| formula | method | remark | result |
|---|---|---|---|
| Ge$_{4}$As$_{2}$Te$_{7}$(0001) with a Pt(100) overlayer | ML-r2SCAN+rVV10 with HSE06 band edges | this method failed a lab check | electron injection barrier 0.21 eV |
| BL NbZrS$_{4}$ | ML-r2SCAN+rVV10 | this method failed a lab check | work of adhesion 0.327 J m-2 |